Surrogate-model predictions

Formula	Symmetry	Case	Method	Remark	Result
m-ZrO$_2$	-	nitrogen substitutional on oxygen next to a zirconium vacancy	estimated HSE06 hybrid DFT	-	binding energy of the complex (positive = bound) for N$_{O}^{-}$ + V$_{Zr}^{-}$ -> (N$_{O}$-V$_{Zr}$)$^{2-}$ 2.28 eV
SiC	P63mc	Hf migration by the vacancy mechanism, 4H, on Si's site, paired with a vacancy of Si, charge -1	ML-HSE06 hybrid DFT	-	migration barrier 4.22 eV
HfO2	Pca21	Be on Hf's site next to P on Hf's site	surrogate HSE06 hybrid DFT	shallow levels aren't counted	(2+/+) CTL above the VBM 0.75 eV
GaAs	-	tellurium substitutional on arsenic next to a titanium substitutional on gallium	ML-estimated HSE06 hybrid DFT	-	binding energy of the complex (positive = bound) for neutral pair from neutral constituents 0.15 eV
diamond cubic Si	Fd-3m	Ag on Si's site next to interstitial Mn	surrogate HSE06 hybrid DFT	-	binding energy of the complex (positive = bound) for Ag$_{Si}^{-}$ + Mn$_{i}^{+}$ -> (Ag$_{Si}$-Mn$_{i}$)$^{0}$ 1.86 eV
bixbyite Y$_2$O$_3$	-	boron hopping between interstitial positions, charge state -1	ML-predicted r2SCAN meta-GGA	-	migration barrier 1.96 eV
bixbyite In2O3	Ia-3	Ca on In's site next to Hf on In's site	ML-HSE06 hybrid DFT	shallow levels aren't counted	(+/0) CTL below the CBM 2.28 eV
ZrSiO4	I41/amd	Ag on Zr's site next to a vacancy of O	ML-HSE06 hybrid DFT	-	binding energy of the complex (positive = bound) for Ag$_{Zr}^{0}$ + V$_{O}^{2+}$ -> (Ag$_{Zr}$-V$_{O}$)$^{2+}$ 1.15 eV
GaSb	F-43m	S migration by the interstitial mechanism, zinc-blende, charge 0	ML-predicted HSE06 hybrid DFT	-	migration barrier 0.87 eV
beta-Si$_3$N$_4$	-	carbon substitutional on nitrogen next to an antimony substitutional on silicon	ML-HSE06 hybrid DFT	-	binding energy of the complex (positive = bound) for C$_{N}^{0}$ + Sb$_{Si}^{+}$ -> (C$_{N}$-Sb$_{Si}$)$^{+}$ 0.36 eV
β-Ga$_2$O$_3$	C2/m	aluminum substitutional on gallium next to chromium in an interstitial position	estimated HSE06 hybrid DFT	shallow levels aren't counted	(+/0) CTL above the VBM 3.8 eV
zinc-blende ZnS	F-43m	Si on Zn's site next to a vacancy of Zn	ML-predicted HSE06 hybrid DFT	-	binding energy of the complex (positive = bound) for Si$_{Zn}^{2+}$ + V$_{Zn}^{2-}$ -> (Si$_{Zn}$-V$_{Zn}$)$^{0}$ 1.92 eV